| formula | method | remark | work of separation W_sep without relaxation [J/m^2] |
|---|---|---|---|
| PbSr on amorphous HfO2 | ML-r²SCAN | a learned potential made the glass | 2.0 |